Machine-learning estimates for possibly hypothetical materials.

| formula | functional | remark | n-SBH [eV] |
|---|---|---|---|
| Mo2B on top of O-terminated diamond(111) | ML-r2SCAN with HSE06 band edges | this method failed a lab check | 3.0 |
| Mo2N on top of O-terminated diamond(111) | ML-r2SCAN with HSE06 band edges | this method failed a lab check | 3.5 |
| Yb on top of Ge(001) | ML-r2SCAN with HSE06 band edges | this method failed a lab check | 0.2 |
| YCo3 on top of GaN(0001) | ML-r2SCAN with HSE06 band edges | this method failed a lab check | 1.0 |
| TaMoN on top of 3C-SiC(110) | ML-r2SCAN with HSE06 band edges | this method failed a lab check | 0.5 |
| TaGe2 on InAlP2(001) | ML-r2SCAN with HSE06 band edges | this method failed a lab check | 1.1 |
| V2C on GaAs(110) | ML-r2SCAN with HSE06 band edges | this method failed a lab check | 0.5 |
| HfNi2Si2 on top of diamond(110) | ML-r2SCAN with HSE06 band edges | this method failed a lab check | 4.4 |